Estimates, from a fitted model

Columns: ML-estimated formation enthalpy [eV/atom]; ML-estimated melting point [K]; ML-estimated highest phonon frequency [cm^-1]
Cu₀.₉₄Bi₀.₀₆AsO₅.₅H₄: -1.14, 755, 2900
Ce₃ZnCr₂S₁₀: -1.65, 1551, 390
cubic Rh₂CuLa [Fm-3m, #225]: -0.45, 1463, 210
TbPtCl₂: -1.87, 1154, 290
FMg2: -1.70, 1114, 350
NaGeH₂AuO₅: -1.25, 809, 1900
CeBiCl₆: -1.89, 776, 280
WCl₄: -0.94, 610, 430
Nd₃DyVReO₁₂: -3.13, 1827, 890
Lu2Se3: -2.02, 2003, 200
Lu₂Cu₀.₅Sr₁.₅O₅: -3.32, 2172, 700
Na₃Fe₂BiO₆: -1.68, 1268, 620
Ag₂As₂PdTi₂: -0.56, 1365, 280
Cu₂SiO₄: -1.79, 1477, 950
La₀.₉₅Ca₀.₀₅CoO₂.₉₉₂: -2.57, 1990, 680
Na₃CaH₇Cl₂O₅: -1.65, 750, 3200